Estimates, from a fitted model

Columns: ML-estimated direct gap E_g^d [eV]; ML-estimated static permittivity; ML-estimated thermal conductivity [W/(m K)]; ML-estimated atomic volume [Å³]; ML-estimated Debye characteristic temperature [kelvins]
InCu2SiS4 = 2.64 9.4 1.94 19.5 310
CuGa5S8 = 2.68 9.1 3.45 20 320
Cs7La4Sn2Br5Cl18 = 4.68 9.6 0.359 35 150
AgCdInS3 = 1.99 9.2 1.09 24 200
ordered BaS0.5Se0.5 = 3.54 11.2 3.77 34 220
PbO1.768Te0.2 = 2.85 34.3 1.33 15.9 220
RbGaSe2 (space group R-3m, rhombohedral) = 2.91 8.2 1.39 31 170
HoMoN3 = 2.22 20.0 6.3 13.5 390
(SiH3NH3)3Bi2I9 = 2.20 7.3 1.03 21 140
(CH3NH3)3Bi2F9 = 5.40 7.8 0.97 9.6 260
Fe1.75Cr0.25O3 = 2.00 20.4 7.8 10.1 580
V0.001Mo0.29S2.709 = 2.24 7.0 2.29 24 200
Fe1.41V0.59O3 = 1.36 21.2 4.18 10.9 490
Ni0.92Cr0.08WO4 (space group P2/c, monoclinic) = 2.82 13.5 4.33 10.7 430
Ba(PrSe2)2 = 2.24 17.1 1.05 29 220
BiS0.88Se0.12I (space group Pnma) = 1.58 44.0 0.64 30 140